Properties predicted by machine learning for possibly hypothetical materials (not first-principles results)

| Formula | Space group | System | Theory | Formation energy of a pair of neighbouring anti-site defects [eV] |
|---|---|---|---|---|
| monoclinic SrTiGeO₅ | P2₁/c | Ge–Ti antisite pair, charge: 0 | ML-r2SCAN | 0.75 |